Surrogate-model predictions

We ran estimated r2SCAN on Cl(C) diffusing via V(C), q = -1 in 3C-SiC and found that its migration barrier is 3.96 eV.